# A fitted model's guesses for materials that may not exist (not simulated directly)

At the ML-r2SCAN level, Y5GaSe4 [I4/m] shows a resistivity times mean free path along worst axis of 26.1 ×10⁻¹⁶ Ω m². According to ML-r2SCAN, Cu2Ge [P4/nmm] has a resistivity times mean free path along worst axis of 9.0 ×10⁻¹⁶ Ω m². At the ML-r2SCAN level, Rh6MnCr [P-6m2] shows a resistivity times mean free path along worst axis of 11.9 ×10⁻¹⁶ Ω m². According to ML-r2SCAN, InRu5Mg2B2 [P4/mbm] has a resistivity times mean free path along worst axis of 22.3 ×10⁻¹⁶ Ω m². According to ML-r2SCAN, Ta3CaS6 [P-3m1] has a resistivity times mean free path along worst axis of 287 ×10⁻¹⁶ Ω m². At the ML-r2SCAN level, Sn3Pt2La [I4/mmm] shows a resistivity times mean free path along worst axis of 39.7 ×10⁻¹⁶ Ω m². According to ML-r2SCAN, Ga8RhCu2 [P4/mmm] has a resistivity times mean free path along worst axis of 15.0 ×10⁻¹⁶ Ω m². According to ML-r2SCAN, RhYSi2 [Cmcm] has a resistivity times mean free path along worst axis of 33.0 ×10⁻¹⁶ Ω m². According to ML-r2SCAN, Ca2RhPt2 [C2/m] has a resistivity times mean free path along worst axis of 52 ×10⁻¹⁶ Ω m². At the ML-r2SCAN level, LaPd4Sb [Cmmm] shows a resistivity times mean free path along worst axis of 21.0 ×10⁻¹⁶ Ω m². According to ML-r2SCAN, Au36Ni2Cr7Al7Ca2 [P3m1] has a resistivity times mean free path along worst axis of 40.0 ×10⁻¹⁶ Ω m². According to ML-r2SCAN, Cu2Ru9Ta [P4/mmm] has a resistivity times mean free path along worst axis of 10.8 ×10⁻¹⁶ Ω m². At the ML-r2SCAN level, Sc5Ni3 [P4/mmm] shows a resistivity times mean free path along worst axis of 19.4 ×10⁻¹⁶ Ω m². At the ML-r²SCAN+rVV10 level, BiNb3Sc2SbS4 [P-4m2] shows a resistivity times mean free path along worst axis of 144 ×10⁻¹⁶ Ω m². According to ML-r2SCAN, CuNbTi [P4/nmm] has a resistivity times mean free path along worst axis of 18.0 ×10⁻¹⁶ Ω m². At the ML-r2SCAN level, Cu8Zn3Al5Zr3 [I4] shows a resistivity times mean free path along worst axis of 30.2 ×10⁻¹⁶ Ω m².